Estimated by a model fitted to DFT

Formula & Method & Work of separation [J/m²] \\
\hline
P-3c1 Mg4Ta2O9(0001) on Fm-3m SrO(100) & ML-estimated r²SCAN+rVV10 & 1.3 \\